* W3Ni9In2N7 (space group P212121), neutral nitrogen vacancy defect (Vac(N)), N-rich regime: ML-DFT (r2SCAN) formation energy 0.7 eV
* V9Co2Ir3Rh (space group Pm-3n): ML-DFT (r2SCAN) (remark: without LO-TO splitting) highest zone-center phonon 343 cm-1